Estimates, from a fitted model

Columns: ML-estimated κ_L [W/(m K)]; ML-estimated Debye temperature [kelvin]; ML-estimated compression modulus [GPa]; ML-estimated Young's modulus [GPa]; ML-estimated average atomic volume [Å³]
HgAg2SbSe4, 0.205, 141, 36.8, 31.3, 26.3
NiGaZn10Pr2Ce, 2.32, 292, 79, 113, 18.22
Mg2.92Ge1.02Te1.4S0.6, 1.86, 264, 43.7, 56, 25.1
RuSi0.2Sb2Te0.8, 1.47, 249, 86, 114, 23.5
Cu0.3Ag0.7InTe2, 1.48, 169, 37.2, 42.5, 31.7
Rb3AuSe13 (P2/c), 0.54, 145, 15.6, 20.7, 30.6
GeSeS, 2.84, 194, 17.9, 29.6, 26.3
Mg0.98Ni0.02O, 34.4, 950, 163, 314, 9.24
FePt6Sb2 (P-62m), 1.47, 210, 199, 143, 16.25
Pd4Ti3Sb4, 4.87, 284, 103, 108, 20.3
Sn0.1485Ge0.8415Ti0.02Te, 1.17, 201, 34.5, 47.5, 28.0
Na5PtSb2, 0.74, 206, 27.6, 33.7, 27.0
AlCuEu, 3.45, 246, 54, 74, 21.6
FeYS2, 3.52, 317, 76, 98, 19.32
SiSb2Te, 2.11, 191, 37.5, 45.0, 28.7
RbCrS2, 3.63, 318, 61, 89, 21.2
Si2P, 31.3, 500, 56, 109, 19.50
LuAg0.25Au0.75In, 2.92, 215, 97, 117, 21.6
CuNiSe2, 3.72, 239, 77, 63, 17.91
CaNi1.87Pd0.1As2, 3.49, 314, 87, 104, 16.55
CeSGa, 4.24, 283, 75, 106, 22.7
SrZn1.75Cd0.25Sb2, 1.49, 213, 47.5, 47.4, 27.2
FeP2Se, 16.4, 469, 103, 202, 15.90
Hf3Ge3Mg2, 5.2, 318, 108, 164, 18.73
CuIn0.81Al0.19Te2, 3.63, 199, 44.6, 53, 29.1
K0.96Ru3.76Fe0.24As11.94, 3.94, 339, 119, 153, 18.62
ZnCa2Sb2, 1.38, 255, 43.0, 61, 28.0
Ga2Ag2Te3Se, 0.88, 184, 43.7, 47.1, 28.2
Cu0.0094Ag0.0006Bi2S3, 1.01, 193, 37.0, 48.4, 25.2
Ga3Mg, 2.43, 270, 55, 63, 18.65
Ca0.9702Zn0.0098Fe4Sb12.08, 1.63, 294, 90, 125, 22.4
CaSr2Sb2, 1.43, 206, 32.6, 46.5, 36.3